A machine-learned model estimated all of the following values to approximate the stated functional; they are not calculations or measurements. Some random noise has been added.

The pairwise binding energy that surrogate HSE06 assigns to monolayer WSe2 with the V_W defect sitting right next to La at a site normally held by W (remark: all defects neutral) is about 1.1 eV.
The binding energy (positive if they attract) (between neutral defects) obtained with surrogate HSE06 for a complex of the tantalum interstitial and lithium incorporated on the aluminum sublattice in θ-alumina is about 10.1 eV.
Within the surrogate HSE06 approximation, the binding energy for neutral pair from neutral constituents (positive = bound) for the (Au_Cd + Cu_i) complex in zinc-blende cadmium telluride (F-43m) takes the value 1.74 eV.
With surrogate HSE06, the pair binding energy (> 0 is attractive) for neutral pair from neutral constituents for the Cu–vacancy complex (Cu_C–V_C) in diamond (carbon) is 6.79 eV.
When Ca on Hf's site next to Cu on Hf's site in monoclinic HfO2 (P21/c) is treated with surrogate HSE06, the association energy (neutral pair from neutral constituents, energy cost of separating the pair) is -0.4 eV.
Note on a vacancy of La next to interstitial Al in rhombohedral LaAlO3 (R-3c): binding energy (positive if they attract) (between neutral defects) with surrogate HSE06 is 9.7 eV.
Density functional theory with surrogate HSE06 puts the binding energy (positive if they attract) (between neutral defects) for H on Te's site next to Hf on Cd's site in zinc-blende CdTe (F-43m) at 0.3 eV.
Evaluating the pairing energy (positive means attraction) for neutral defects for a Te dopant on a P site paired with the W interstitial (Te_P–W_i) in zinc-blende GaP (#216) with surrogate HSE06 gives about 0.29 eV.
For Ag on Zn's site next to Pt on Zn's site in InGaZnO4 (P2/m, an ordered alloy), the E_bind for neutral defects (energy released on pairing) at the surrogate HSE06 level of theory is 2.8 eV.
When monolayer MoSe2 with a single In atom replacing Mo sitting right next to F on the Se sublattice is treated with surrogate HSE06, the binding energy (drop in energy from two distant neutral defects to one neutral pair) is 2.2 eV.
Surrogate HSE06 predicts the association energy (> 0 is attractive) for neutral defects for Ti on W's site next to interstitial Cr in 2H-WS2 (P63/mmc) to be about 1.98 eV.
At the surrogate HSE06 level, the pair binding energy (neutral pair from neutral constituents, positive means attraction) for Sb on Be's site next to interstitial Mo in wurtzite BeO (P63mc) is about -0.1 eV.
Entry for carbon at the oxygen position paired with a zirconium interstitial defect in cuprite (Cu₂O): surrogate HSE06 pair binding energy (> 0 is attractive) for neutral pair from neutral constituents = 2.04 eV.
For a system consisting of the Ge–Re complex (Ge_Si–Re_Si) in quartz (silicon(IV) oxide) (#154), the surrogate HSE06 binding energy (positive if they attract) (between neutral defects) is about 1.08 eV.
[surrogate HSE06] The binding energy for neutral pair from neutral constituents (isolated defects minus complex) for the Mo–S complex (Mo_B–S_N) in h-boron nitride is about 2.7 eV.
Note that the surrogate HSE06 binding energy (neutral pair relative to its separate neutral parts, positive if bound) for the Al_Mo substitutional defect directly beside an extra Pd atom on the monolayer in monolayer MoS2 is about 2.1 eV.
